Estimated by a model fitted to DFT

We ran surrogate r2SCAN+rVV10 on the Ti(0001)/Ga2O3(11−20) (corundum structure) interface (remark: this method failed a lab check: a work of adhesion's change between two substrates) and found that its W_sep is 4.76 J m⁻².
When V(100) grown on Ag2BaS2(10-11) is calculated with surrogate r2SCAN+rVV10 (remark: this method failed a lab check: work of separation), the W_sep is 2.15 J m⁻².
When FeB(210) grown on ZrAl3(001) is calculated with surrogate r2SCAN+rVV10, the W_sep is 3.44 J m⁻².
When the Ni(001)/B-ended W2B(001) (CuAl2 type) interface is calculated with surrogate r2SCAN+rVV10 (remark: this method has passed no lab check, and failed one on pairs that react), the W_sep is 4.5 J m⁻².
When Fm-3m TbAs(100) on F-43m AlAs(100) is calculated with surrogate r2SCAN+rVV10 (remark: this method failed a lab check: work of separation), the W_sep is 1.24 J m⁻².
We ran surrogate r2SCAN+rVV10 on the K(110)/Al2O3(01−12) (corundum structure) interface (remark: this method failed a lab check: a work of adhesion's change between two substrates) and found that its W_sep is 0.46 J m⁻².
We ran surrogate r2SCAN+rVV10 on P63/mmc AlTi4N3(0001) on Fm-3m ThN(111) and found that its W_sep is 3.78 J m⁻².
When Mo2B(211) grown on TbHg(110) is calculated with surrogate r2SCAN+rVV10, the W_sep is 3.07 J m⁻².
When Nb2B3(010) grown on Mo3Te4(10-11) is calculated with surrogate r2SCAN+rVV10, the W_sep is 2.3 J m⁻².
We ran surrogate r2SCAN+rVV10 on RuO2(101) grown on CoPt(100) and found that its W_sep is 2.9 J m⁻².
When P63/mcm Zr5Al3C(10-11) on R-3m KSmS2(10-14) is calculated with surrogate r2SCAN+rVV10 (remark: this method failed a lab check: work of separation), the W_sep is 1.4 J m⁻².
We ran surrogate r2SCAN+rVV10 on Cmcm CaAg(001) on P63/mmc Co(0001) and found that its W_sep is 2.4 J m⁻².
We ran surrogate r2SCAN+rVV10 on ZnIn2Se4(100) grown on tetragonal GeO2(100) and found that its W_sep is 0.18 J m⁻².
We ran surrogate r2SCAN+rVV10 on YCo5(11-21) grown on Pt(111) and found that its W_sep is 4.46 J m⁻².
We ran surrogate r2SCAN+rVV10 on Sc2C(0001) grown on Ca3WO6(10-1) (remark: this method failed a lab check: work of separation) and found that its W_sep is 2.56 J m⁻².
When TiNiSn(100) grown on orthorhombic SrZrO3(010) is calculated with surrogate r2SCAN+rVV10, the W_sep is 1.57 J m⁻².
When InTaO4(110) grown on K2S3(100) is calculated with surrogate r2SCAN+rVV10, the W_sep is 0.61 J m⁻².
We ran surrogate r2SCAN+rVV10 on NaHoS2(0001) grown on AlAs(111)A and found that its W_sep is 0.83 J m⁻².
When C2/m Ni3Sn4(001) on I4/mmm Rb2HgO2(001) is calculated with surrogate r2SCAN+rVV10 (remark: this method failed a lab check: work of separation), the W_sep is 0.3 J m⁻².
When cubic ZrO2(111) grown on FeAs2(001) is calculated with surrogate r2SCAN+rVV10, the W_sep is 0.88 J m⁻².
When Ta2Si(211) grown on RbErO2(10-14) is calculated with surrogate r2SCAN+rVV10 (remark: this method failed a lab check: work of separation), the W_sep is 1.25 J m⁻².
When hexagonal C(0001) grown on cubic CdS(111)A is calculated with surrogate r2SCAN+rVV10 (remark: this method failed a lab check: work of separation), the W_sep is 0.35 J m⁻².
We ran surrogate r2SCAN+rVV10 on P63/mmc VP(10-10) on Fd-3m LuIr2(110) and found that its W_sep is 3.4 J m⁻².
When Pm-3m AuZn(111) on F-43m GaP(111)B is calculated with surrogate r2SCAN+rVV10 (remark: this method failed a lab check: work of separation), the W_sep is 1.99 J m⁻².
When MoP(10-10) grown on Ni3Sn4(100) is calculated with surrogate r2SCAN+rVV10, the W_sep is 2.58 J m⁻².
When TiIr3(100) grown on Nb2GaC(0001) is calculated with surrogate r2SCAN+rVV10, the W_sep is 6.5 J m⁻².
When P63/mcm Y5Ge3(10-10) on P42/ncm AuI(001) is calculated with surrogate r2SCAN+rVV10 (remark: this method failed a lab check: work of separation), the W_sep is 1.83 J m⁻².
We ran surrogate r2SCAN+rVV10 on La2Si2O7(011) grown on InGaP2(112) [zincblende (110)] and found that its W_sep is 0.78 J m⁻².
We ran surrogate r2SCAN+rVV10 on TiAl(101) grown on hexagonal La(0001) and found that its W_sep is 2.4 J m⁻².
We ran surrogate r2SCAN+rVV10 on K(110) on Al2SiO5(001) (andalusite structure) (remark: this method failed a lab check: a work of adhesion's change between two substrates) and found that its W_sep is 0.74 J m⁻².
We ran surrogate r2SCAN+rVV10 on Ta3I7(001) grown on KF(100) and found that its W_sep is 0.14 J m⁻².
We ran surrogate r2SCAN+rVV10 on NbO(100) grown on YbIn(100) and found that its W_sep is 2.6 J m⁻².